A fitted model's guesses:

Compound	Space group	Method	Shear modulus of elasticity [GPa]
trigonal CdZn₅Te₂S₄	P3	ML-r2SCAN+rVV10	26.6
HfZn2Fe3Au2	P-6c2	ML-r2SCAN meta-GGA	42.7
tetragonal RuNi₈Mg₂₇O₃₆	P4/mmm	ML-r2SCAN+U	125
SrHfSnS5	P21/m	ML-r2SCAN meta-GGA	25.5
monoclinic Sc₃SbSe₆	P2₁/m	ML-r2SCAN meta-GGA	23.3
monoclinic ZrLu₂CaSeTe₅	Cm	ML-r2SCAN+rVV10	22.7
monoclinic Pt₃Ti₂Sc	P2/m	ML-r2SCAN meta-GGA	62
rhombohedral Mo₈GaZn₃S₁₆	R3m	ML-r2SCAN meta-GGA	50
trigonal SnPt₃K₂Se₆	P3̄m1	ML-r2SCAN+rVV10	16.3
hexagonal Zn₂K₂Si₂O₇	P6₃/mcm	ML-r2SCAN+U	40.9
tetragonal WMo₄U₃O₂₄	I4̄2m	ML-r2SCAN+rVV10	23.3
tetragonal ZnSr₃Ba₄	P4/mmm	ML-DFT (PBEsol)	7.3
tetragonal YGe₈BO₁₉	I4mm	ML-r2SCAN meta-GGA	109
orthorhombic In₅Rh₃	Cmmm	ML-r2SCAN meta-GGA	45.9
hexagonal Ir₂Zr₃Y₃Ba₂	P6̄	ML-r2SCAN meta-GGA	18.5
orthorhombic HfTe	Pmna	ML-r2SCAN+rVV10	54
orthorhombic SnTi₂O₄	Cmmm	ML-r2SCAN+U	49
tetragonal RhCrCe₂P₂O₂	P4̄m2	ML-r2SCAN meta-GGA	51
orthorhombic AlCuPd₄	Cmmm	ML-r2SCAN meta-GGA	57
Ca6AuIn2	P-62m	ML-r2SCAN meta-GGA	15.0
tetragonal MgGa₃Ru₄B₈O₂₄	I4̄2m	ML-r2SCAN meta-GGA	115
TaNb2Be9	R-3m	ML-r2SCAN meta-GGA	142
hexagonal SnAgTb	P6₃mc	ML-r2SCAN+rVV10	48.4
orthorhombic Al₅AgNiLa	Imm2	ML-r2SCAN meta-GGA	60
triclinic RuCr₂BaO₆	P1̄	ML-r2SCAN meta-GGA	44.7
orthorhombic KFr₂Sb	Pbcm	ML-r2SCAN meta-GGA	5.6
rhombohedral Na₆H₄O	R3̄c	ML-r2SCAN+rVV10	15.5
orthorhombic ZnK₂H₄	Pnma	ML-r2SCAN meta-GGA	12.6
cubic GaMg₆LiTe₈	F4̄3m	ML-r2SCAN+rVV10	12.0
monoclinic Ag₃Sc₅Te₇S₂	C2/m	ML-r2SCAN+rVV10	22.8
ReAl2	P6222	ML-r2SCAN meta-GGA	99
orthorhombic Co₂Nd₂SiC	Immm	ML-r2SCAN meta-GGA	39.8